Compound, Space group, Method, Remark, Result
Ba2Ga2GeO7, P1, ML-HSE06, -, electronic permittivity 3.06
monolayer MoTe2 on ZrTe2, -, ML-r²SCAN+rVV10 with HSE06 band edges, this method failed a lab check, electron barrier 1.17 eV